compound & space group & case & method & remark & result \\
\hline
Li2PbMgO4 & I-4m2 & - & ML-PBEsol+U & without LO-TO splitting & highest phonon wavenumber at q = 0 (without LO–TO splitting) 552 cm^-1 \\
FePt (100) [P4/mmm] on BeS (100) [F$\bar{4}$3m] & - & - & ML-r2SCAN+rVV10 & this method failed a lab check & work of interfacial separation 2.0 J m⁻² \\
Te$_{3}$W on amorphous SiO$_{2}$ & - & - & ML-r2SCAN & a learned potential made the glass; this method failed a lab check & effective work function 4.2 eV \\
B–Si–O glass (23.9 at.% B, 13.4 at.% Si and 62.7 at.% O) & - & - & ML-r2SCAN+rVV10 & a learned potential made the glass & dens. 2.0 g/cm^3 \\
VCu$_{2}$KS$_{4}$ & Ama2 & - & ML-GW (G0W0 from r2SCAN) & - & predicted band gap 2.1 eV \\
(110)-oriented Al$_{2}$IrCa surface & Cmcm & - & ML-r2SCAN & - & electron work function 3.0 eV \\
Pm-3m CsCl(110) on Ia-3 Lu2O3(100) & - & - & ML-r2SCAN+rVV10 with HSE06 band edges & - & ΔE$_{v}$ (CsCl relative to Lu$_{2}$O$_{3}$) -0.8 eV \\
GdFe15AlSi15O48 & P1 & - & ML-r2SCAN+U & - & bulk modulus 92 GPa \\
(010)-oriented WCuZn$_{2}$O$_{6}$ surface & Cc & - & ML-r2SCAN+rVV10 & - & surface formation energy 1.1 J m⁻² \\
LaSi on BAs(001) & - & - & ML-r2SCAN & - & energy per unit interface area -0.4 J m⁻² \\
Ta–Si–Hf–O glass (16.2 at.% Ta, 11.6 at.% Si, 2.8 at.% Hf and 69.4 at.% O) & - & - & ML-r2SCAN+rVV10 & a learned potential made the glass & modulus of elasticity 79 GPa \\
Bi & C2/m & dilute Mg solute & ML-r2SCAN+rVV10 & - & impurity solution energy relative to its pure element 0.2 eV \\